Properties predicted by machine learning for materials that may not exist (not simulated directly):

[ML-r2SCAN+rVV10] a-Ge–Sb–Se (30 at.% Ge, 35 at.% Sb and 35 at.% Se) (remark: a learned potential made the glass): Young's modulus = 30.9 GPa
[ML-r2SCAN+rVV10] a-Ge–Sb–Te–Se (22 at.% Ge, 15 at.% Sb, 25 at.% Te and 38 at.% Se) (remark: a learned potential made the glass): Young's modulus = 19.3 GPa
[ML-r2SCAN+rVV10] a-HfCaAlLaON (19.2 at.% Hf, 15.7 at.% Ca, 6.5 at.% Al, 2.2 at.% La, 35 at.% O and 21.4 at.% N) (remark: a learned potential made the glass): Young's modulus = 111 GPa
[ML-r2SCAN+rVV10] amorphous C93H7 at 2.519 g/cm³ (remark: a learned potential made the glass): Young's modulus = 376 GPa
[ML-r2SCAN+rVV10] amorphous strontium niobium oxide (Nb/(Sr+Nb) = 0.06) (remark: a learned potential made the glass): Young's modulus = 52.0 GPa
[ML-r2SCAN+rVV10] amorphous La40Hf33Co27 oxide (remark: a learned potential made the glass): Young's modulus = 98 GPa
[ML-r2SCAN+rVV10] amorphous tantalum yttrium oxide (Y/(Ta+Y) = 0.28) (remark: a learned potential made the glass): Young's modulus = 97 GPa
[ML-r2SCAN+rVV10] a-Ag–Si–As–Se (15 at.% Ag, 33 at.% Si, 38 at.% As and 14 at.% Se) (remark: a learned potential made the glass): Young's modulus = 54 GPa
[ML-r2SCAN+rVV10] amorphous tungsten zinc bismuth gallium oxide (Zn/(W+Zn+Bi+Ga) = 0.27, Bi/(W+Zn+Bi+Ga) = 0.25, Ga/(W+Zn+Bi+Ga) = 0.18) (remark: a learned potential made the glass): Young's modulus = 51.6 GPa
[ML-r2SCAN+rVV10] amorphous hafnium indium oxide (In/(Hf+In) = 0.37) (remark: a learned potential made the glass): Young's modulus = 131 GPa
[ML-r2SCAN+rVV10] amorphous lanthanum titanium germanium zirconium oxide (Ti/(La+Ti+Ge+Zr) = 0.22, Ge/(La+Ti+Ge+Zr) = 0.14, Zr/(La+Ti+Ge+Zr) = 0.1) (remark: a learned potential made the glass): Young's modulus = 90 GPa
[ML-r2SCAN+rVV10] a-Ge–As–Te–Se (35 at.% Ge, 23 at.% As, 24 at.% Te and 18 at.% Se) (remark: a learned potential made the glass): Young's modulus = 27.6 GPa
[ML-r2SCAN+rVV10] amorphous yttrium silicon hafnium oxide (Si/(Y+Si+Hf) = 0.19, Hf/(Y+Si+Hf) = 0.16) (remark: a learned potential made the glass): Young's modulus = 112 GPa
[ML-r2SCAN+rVV10] a-Si₂₈N₅₁H₂₁ (2.309 g/cc) (remark: a learned potential made the glass): Young's modulus = 133 GPa
[ML-r2SCAN+rVV10] amorphous Si84Zr16 oxide (remark: a learned potential made the glass): Young's modulus = 66 GPa
[ML-r²SCAN] W–Zr metallic glass (87 at.% W and 13 at.% Zr) (remark: a learned potential made the glass; the modulus is about 15% above a fully relaxed glass's): Young's modulus = 189 GPa
[ML-r²SCAN] Fe–Hf–Zr metallic glass (74 at.% Fe, 22 at.% Hf and 4 at.% Zr) (remark: a learned potential made the glass; the modulus is about 15% above a fully relaxed glass's): Young's modulus = 123 GPa
[ML-r2SCAN+rVV10] a-Ga–Hf–Se (24 at.% Ga, 9 at.% Hf and 67 at.% Se) (remark: a learned potential made the glass): Young's modulus = 29.9 GPa
[ML-r2SCAN+rVV10] a-In–As–Se (30 at.% In, 21 at.% As and 49 at.% Se) (remark: a learned potential made the glass): Young's modulus = 31.0 GPa
[ML-r2SCAN+rVV10] a-SiHfAlON (19.2 at.% Si, 12.1 at.% Hf, 4.3 at.% Al, 55.4 at.% O and 9 at.% N) (remark: a learned potential made the glass): Young's modulus = 109 GPa
[ML-r2SCAN+rVV10] amorphous aluminum barium boron oxide (Ba/(Al+Ba+B) = 0.35, B/(Al+Ba+B) = 0.19) (remark: a learned potential made the glass): Young's modulus = 57 GPa
[ML-r2SCAN+rVV10] amorphous tin silicon gallium oxide (Si/(Sn+Si+Ga) = 0.23, Ga/(Sn+Si+Ga) = 0.04) (remark: a learned potential made the glass): Young's modulus = 104 GPa
[ML-r2SCAN+rVV10] a-Si:H (21 at.% H, ρ = 2.253 g/cm³) (remark: a learned potential made the glass): Young's modulus = 98 GPa
[ML-r2SCAN+rVV10] a-Ga–Te–Se–S (25 at.% Ga, 12 at.% Te, 31 at.% Se and 32 at.% S) (remark: a learned potential made the glass): Young's modulus = 24.8 GPa
[ML-r2SCAN+rVV10] amorphous phosphorus zinc titanium oxide (Zn/(P+Zn+Ti) = 0.35, Ti/(P+Zn+Ti) = 0.11) (remark: a learned potential made the glass): Young's modulus = 62 GPa
[ML-r2SCAN+rVV10] amorphous Ge22Sb5S65Se8 (remark: a learned potential made the glass): Young's modulus = 13.3 GPa
[ML-r2SCAN+rVV10] a-C:H (8 at.% H, ρ = 2.277 g/cm³) (remark: a learned potential made the glass): Young's modulus = 283 GPa
[ML-r2SCAN+rVV10] amorphous Sb54As7Se39 (remark: a learned potential made the glass): Young's modulus = 24.7 GPa
[ML-r2SCAN+rVV10] amorphous Mo57Zn43 oxide (remark: a learned potential made the glass): Young's modulus = 52.0 GPa
[ML-r2SCAN+rVV10] amorphous Sb26Si14Se60 (remark: a learned potential made the glass): Young's modulus = 15.9 GPa
[ML-r2SCAN+rVV10] amorphous Mg oxynitride with 11% N (remark: a learned potential made the glass): Young's modulus = 119 GPa
[ML-r2SCAN+rVV10] amorphous Sn/Zn-doped In2O3 (9 cation % Sn and 9 cation % Zn) (remark: a learned potential made the glass): Young's modulus = 110 GPa